# Machine-learning estimates for real and hypothetical materials

formula	method	remark	interface separation energy [J/m2]
P4$_2$/mnm IrO$_2$(110)/P6$_3$/mmc PtSb(10$\bar{1}$0)	ML-r2SCAN+rVV10	this method failed a lab check	1.55